Machine-learning estimates, not calculations

surrogate r2SCAN+rVV10 run on zirconium(0001) coating on yttrium orthoaluminate (100) (orthorhombic perovskite structure) (remark: this method failed a lab check: a work of adhesion's change between two substrates) finished: work of interfacial separation per unit area = 2.27 J m⁻²
surrogate r2SCAN+rVV10 run on I4_1/amd tungsten monoboride (112)/Pnma zirconium monogermanide (010) interface finished: interface separation energy = 3.16 J m⁻²
surrogate r2SCAN+rVV10 run on Fm-3m SrSe(100) on P-3m1 CaMg2Bi2(10-11) finished: interface separation energy = 0.64 J m⁻²
surrogate r2SCAN+rVV10 run on R-3c LaCuO3(01-12)/Pbam Ru5Si3(110) interface finished: interface separation energy = 4.07 J m⁻²